Estimated by a model fitted to DFT

* Al(100) on Rb2O(111): surrogate r²SCAN+rVV10 (remark: this method failed a lab check: work of separation) interfacial work of separation 0.42 J/m2
* Th(111) on SrGd2O4(100): surrogate r²SCAN+rVV10 (remark: this method failed a lab check: work of separation) interfacial work of separation 1.38 J/m2